A fitted model's guesses

* Bi3GaIn12Se15S3 in P21/m, no. 11, (100)-oriented surface: ML-r2SCAN+D4 VBM depth below vacuum 5.52 eV
* ZrOS in P-62m, no. 189, Cl dopant on an O site: ML-r2SCAN with HSE06 band edges (remark: further charges may be stable) charge-state transition level (0/1+) referenced to the VBM 2.48 eV
* TaCrMn2Se6 in R3, no. 146: ML-r²SCAN plasma energy ħω_p 0.74 eV
* GeBrF in Pnma, no. 62: ML-r2SCAN+D4 predicted band gap 3.46 eV
* Zn(10-10)/monolayer antimonene junction: ML-r2SCAN+rVV10 ideal work of separation (unrelaxed) 0.43 J/m^2
* chalcopyrite CuBTe2, (110)-oriented surface, from the bulk band edges: ML-HSE06 VBM depth below vacuum 4.90 eV
* stack with a mixed oxide of molybdenum (75%) and beryllium (25%) between amorphous SiO2 and amorphous HfO2: ML-r²SCAN (remark: a learned potential made the glass; this method failed a lab check; the HfO2 is largely crystalline) change in threshold voltage -0.121 V
* Re2Ni5Pd in P4/mmm: ML-r²SCAN predicted band gap 0.00 eV
* fcc Ni(100)/hexagonal ZnO(10-10): ML-r2SCAN+rVV10 (remark: this method failed a lab check) ideal work of separation (W_sep) 2.20 J/m^2
* RbK2Bi3S6 in P-3m1: ML-r2SCAN+rVV10 average electron effective mass 0.34 m_e
* Pd2BaS3 in Cmcm, no. 63: ML-r²SCAN ΔE_f -1.07 eV/atom
* LuSn/a-SiO2: ML-r²SCAN (remark: a learned potential made the glass; this method failed a lab check) effective gate work function φ_m,eff 3.66 eV